Estimates from a network trained on simulations for real and hypothetical materials (not calculations)

With ML-r2SCAN meta-GGA, we obtain for Ca3ZrAl2Mo2O14 (space group R3) a Debye temperature θD of 571 K.